Estimated by a model fitted to DFT

Im-3m Na(100) on I-42d MgGeAs2(110); surrogate r2SCAN+rVV10 (remark: this method failed a lab check: work of separation); W$_{sep}$ 1.17 J/m2
monoclinic tungsten trioxide-type WO$_{3}$(001) covered by Ta(110); surrogate r2SCAN+rVV10 (remark: this method failed a lab check: a work of adhesion's change between two substrates); W$_{sep}$ 2.87 J/m2